ML-HSE06+SOC predicts that GaSb/In0.4375Al0.1875Ga0.375As0.6875Sb0.3125 on GaSb(001) (remark: this method failed a lab check) has a valence-band edge of GaSb above that of In₀.₄₃₇₅Al₀.₁₈₇₅Ga₀.₃₇₅As₀.₆₈₇₅Sb₀.₃₁₂₅ of 0.3 eV.
ML-HSE06+SOC predicts that the Al₀.₈₇₅Ga₀.₁₂₅As₀.₃₇₅Sb₀.₆₂₅/Ga₀.₁₂₅In₀.₈₇₅As heterojunction (substrate: InP(001)) (remark: this method failed a lab check) has a valence-band edge of Al₀.₈₇₅Ga₀.₁₂₅As₀.₃₇₅Sb₀.₆₂₅ above that of In₀.₈₇₅Ga₀.₁₂₅As of 0.1 eV.
ML-HSE06+SOC gives the In₀.₄₃₇₅Al₀.₅₆₂₅As₀.₉₃₇₅P₀.₀₆₂₅/Al₀.₂₅Ga₀.₇₅P₀.₀₆₂₅Sb₀.₉₃₇₅ heterojunction (substrate: InP(110)) (remark: this method failed a lab check) a valence-band edge of In₀.₄₃₇₅Al₀.₅₆₂₅As₀.₉₃₇₅P₀.₀₆₂₅ above that of Al₀.₂₅Ga₀.₇₅P₀.₀₆₂₅Sb₀.₉₃₇₅ of -1.0 eV.
ML-HSE06+SOC predicts that the Al₀.₂₅In₀.₇₅P/In₀.₁₈₇₅Ga₀.₈₁₂₅As₀.₈₇₅Sb₀.₁₂₅ heterojunction (substrate: Ge(110)) (remark: this method failed a lab check) has a valence-band edge of In₀.₇₅Al₀.₂₅P above that of In₀.₁₈₇₅Ga₀.₈₁₂₅As₀.₈₇₅Sb₀.₁₂₅ of -0.8 eV.
ML-HSE06+SOC gives InSb/GaSb on InAs0.25Sb0.75(001) (remark: this method failed a lab check) a valence-band edge of InSb above that of GaSb of -0.1 eV.
ML-HSE06+SOC gives the Hg₀.₅Cd₀.₅S₀.₆₂₅Se₀.₃₇₅/In₀.₃₁₂₅Ga₀.₆₈₇₅P₀.₁₂₅Sb₀.₈₇₅ heterojunction (substrate: GaSb(001)) (remark: this method failed a lab check) a valence-band edge of Hg₀.₅Cd₀.₅S₀.₆₂₅Se₀.₃₇₅ above that of In₀.₃₁₂₅Ga₀.₆₈₇₅P₀.₁₂₅Sb₀.₈₇₅ of -1.1 eV.
ML-HSE06+SOC gives the Cd₀.₈₁₂₅Zn₀.₁₈₇₅Se/Al₀.₈₁₂₅In₀.₁₈₇₅As heterojunction (substrate: In₀.₉₃₇₅Al₀.₀₆₂₅P(001)) (remark: this method failed a lab check) a valence-band edge of Zn₀.₁₈₇₅Cd₀.₈₁₂₅Se above that of In₀.₁₈₇₅Al₀.₈₁₂₅As of -0.5 eV.
ML-HSE06+SOC gives the Mg₀.₅Cd₀.₅Te/CdS₀.₁₈₇₅Se₀.₃₁₂₅Te₀.₅ heterojunction (substrate: InSb(110)) (remark: this method failed a lab check) a valence-band edge of Cd₀.₅Mg₀.₅Te above that of CdS₀.₁₈₇₅Se₀.₃₁₂₅Te₀.₅ of -0.1 eV.
ML-HSE06+SOC predicts that the In₀.₅Ga₀.₅As₀.₉₃₇₅Sb₀.₀₆₂₅/InP₀.₄₃₇₅As₀.₅₆₂₅ heterojunction (substrate: GaAs(001)) (remark: this method failed a lab check) has a valence-band edge of In₀.₅Ga₀.₅As₀.₉₃₇₅Sb₀.₀₆₂₅ above that of InAs₀.₅₆₂₅P₀.₄₃₇₅ of 0.2 eV.
ML-HSE06+SOC predicts that the Al₀.₉₃₇₅Ga₀.₀₆₂₅As₀.₁₂₅Sb₀.₈₇₅/In₀.₆₂₅Ga₀.₃₇₅As₀.₇₅Sb₀.₂₅ heterojunction (substrate: GaSb(001)) (remark: this method failed a lab check) has a valence-band edge of Al₀.₉₃₇₅Ga₀.₀₆₂₅As₀.₁₂₅Sb₀.₈₇₅ above that of In₀.₆₂₅Ga₀.₃₇₅As₀.₇₅Sb₀.₂₅ of -0.1 eV.
ML-HSE06+SOC predicts that the Ga₀.₀₆₂₅In₀.₉₃₇₅As/AlSb₀.₅As₀.₅ heterojunction (substrate: GaAs(001)) (remark: this method failed a lab check) has a valence-band edge of In₀.₉₃₇₅Ga₀.₀₆₂₅As above that of AlAs₀.₅Sb₀.₅ of 0.1 eV.
ML-HSE06+SOC predicts that the Al₀.₃₁₂₅In₀.₆₈₇₅P/AlAs heterojunction (substrate: Ge(110)) (remark: this method failed a lab check) has a valence-band edge of In₀.₆₈₇₅Al₀.₃₁₂₅P above that of AlAs of 0.0 eV.
ML-HSE06+SOC predicts that the Ga₀.₄₃₇₅Al₀.₅₆₂₅Sb/Al₀.₅In₀.₅As heterojunction (substrate: GaSb(001)) (remark: this method failed a lab check) has a valence-band edge of Al₀.₅₆₂₅Ga₀.₄₃₇₅Sb above that of In₀.₅Al₀.₅As of 0.5 eV.
ML-HSE06+SOC gives Si0.3125Ge0.6875/Si0.90625Sn0.09375 on InP(001) (remark: this method failed a lab check) a valence-band edge of Si₀.₃₁₂₅Ge₀.₆₈₇₅ above that of Si₀.₉₀₆₂₅Sn₀.₀₉₃₇₅ of 0.3 eV.
ML-HSE06+SOC gives the ZnTe₀.₆₈₇₅S₀.₃₁₂₅/Mg₀.₈₇₅Cd₀.₁₂₅Se heterojunction (substrate: InP(001)) (remark: this method failed a lab check) a valence-band edge of ZnS₀.₃₁₂₅Te₀.₆₈₇₅ above that of Cd₀.₁₂₅Mg₀.₈₇₅Se of 1.4 eV.
ML-HSE06+SOC predicts that AlSb/Al0.6875Ga0.3125As0.5625P0.4375 on InP(001) (remark: this method failed a lab check) has a valence-band edge of AlSb above that of Al₀.₆₈₇₅Ga₀.₃₁₂₅As₀.₅₆₂₅P₀.₄₃₇₅ of 0.7 eV.
ML-HSE06+SOC gives the In₀.₁₂₅Al₀.₆₈₇₅Ga₀.₁₈₇₅As/Al₀.₃₇₅In₀.₆₂₅As heterojunction (substrate: In₀.₅₆₂₅Al₀.₄₃₇₅P(001)) (remark: this method failed a lab check) a valence-band edge of In₀.₁₂₅Al₀.₆₈₇₅Ga₀.₁₈₇₅As above that of In₀.₆₂₅Al₀.₃₇₅As of -0.3 eV.
ML-HSE06+SOC predicts that the Al₀.₉₃₇₅In₀.₀₆₂₅As/GaAs heterojunction (substrate: In₀.₂₅Al₀.₇₅P(001)) (remark: this method failed a lab check) has a valence-band edge of In₀.₀₆₂₅Al₀.₉₃₇₅As above that of GaAs of -0.5 eV.
ML-HSE06+SOC gives In0.375Ga0.625As/GaAs0.625Sb0.375 on GaAs(001) (remark: this method failed a lab check) a valence-band edge of In₀.₃₇₅Ga₀.₆₂₅As above that of GaAs₀.₆₂₅Sb₀.₃₇₅ of -0.4 eV.
ML-HSE06+SOC predicts that the Ga₀.₅₆₂₅In₀.₄₃₇₅As/Al₀.₇₅In₀.₂₅As heterojunction (substrate: In₀.₂₅Ga₀.₇₅As(001)) (remark: this method failed a lab check) has a valence-band edge of In₀.₄₃₇₅Ga₀.₅₆₂₅As above that of In₀.₂₅Al₀.₇₅As of 0.5 eV.
ML-HSE06+SOC predicts that GaAs0.3125Sb0.6875/GaAs0.1875Sb0.8125 on InP(001) (remark: this method failed a lab check) has a valence-band edge of GaAs₀.₃₁₂₅Sb₀.₆₈₇₅ above that of GaAs₀.₁₈₇₅Sb₀.₈₁₂₅ of -0.1 eV.
ML-HSE06+SOC predicts that InP0.9375Sb0.0625/Al0.5625Ga0.4375As0.4375Sb0.5625 on In0.625Al0.375As(001) (remark: this method failed a lab check) has a valence-band edge of InP₀.₉₃₇₅Sb₀.₀₆₂₅ above that of Al₀.₅₆₂₅Ga₀.₄₃₇₅As₀.₄₃₇₅Sb₀.₅₆₂₅ of -0.4 eV.
ML-HSE06+SOC gives the Ga₀.₈₁₂₅In₀.₁₈₇₅N/Ga₀.₇₅In₀.₂₅N heterojunction (substrate: AlN(0001)) (remark: this method failed a lab check) a valence-band edge of In₀.₁₈₇₅Ga₀.₈₁₂₅N above that of In₀.₂₅Ga₀.₇₅N of -0.1 eV.
ML-HSE06+SOC predicts that the Ga₀.₆₈₇₅Al₀.₃₁₂₅N/Al₀.₉₃₇₅In₀.₀₆₂₅N heterojunction (substrate: Al₀.₉₃₇₅Ga₀.₀₆₂₅N(0001)) (remark: this method failed a lab check) has a valence-band edge of Al₀.₃₁₂₅Ga₀.₆₈₇₅N above that of In₀.₀₆₂₅Al₀.₉₃₇₅N of 0.4 eV.